Surrogate-model predictions

| Compound | Symmetry | System | Method | Result |
|---|---|---|---|---|
| α-Al2O3 | - | As(i) with charge +3 | ML-estimated r2SCAN | activation energy for migration 3.05 eV |
| CdTe | F-43m | Pd migration by the interstitial mechanism, zinc-blende, charge +1 | ML-predicted r2SCAN | long-range migration barrier 0.36 eV |
| zinc-blende GaSb | - | Br interstitial [-1] | ML-HSE06 | migration barrier 1.03 eV |
| rhombohedral LiTaO3 | - | Ga interstitial carrying total charge +3 | surrogate HSE06 | migration barrier 2.04 eV |
| AlN | - | Na_Al + V_Al complex in the -5 charge state, wurtzite | surrogate r2SCAN | energy barrier for diffusion (excluding formation) 2.49 eV |
| quartz-type GeO2 | - | 0 state of interstitial Mo | ML-HSE06 | energy barrier for diffusion (excluding formation) 1.5 eV |
| Si | - | -1 state of Co on interstitial sites, diamond-cubic | estimated r2SCAN | rate-limiting migration barrier 0.33 eV |
| ZnS | - | Zn-site Cu with an adjacent Zn vacancy carrying total charge -2, zinc-blende | surrogate r2SCAN | kinetic barrier to long-range diffusion 1.38 eV |
| GaN | - | diffusing Re interstitials, q = +3, wurtzite | estimated HSE06 | hopping barrier for long-range diffusion 2.13 eV |
| MgO | Fm-3m | migration of interstitial Ge, rock-salt, charge +4 | surrogate r2SCAN | energy barrier for diffusion (excluding formation) 2.37 eV |
| LaAlO3 | - | +3 state of Ga in interstitial configuration, rhombohedral | ML-r2SCAN | long-range migration barrier 0.84 eV |
| NiSi | - | vacancy-assisted C on Ni sites (with V_Ni), orthorhombic | ML-r2SCAN | migration barrier 2.04 eV |
| WS2 | - | interstitial Ge in charge state 0, bulk 2H | ML-estimated r2SCAN | migration barrier 1.09 eV |
| ZnTe | F-43m | Sb migration by the interstitial mechanism, zinc-blende, charge 0 | surrogate HSE06 | migration enthalpy 0.61 eV |
| Ti | P63/mmc | As substituting Ti and migrating via a Ti vacancy, hcp | estimated r2SCAN | activation energy for migration 0.97 eV |
| TiO2 | - | Ca on Ti moving with a neighbouring V_Ti in the -6 charge state, rutile | ML-estimated r2SCAN | kinetic barrier to long-range diffusion 1.89 eV |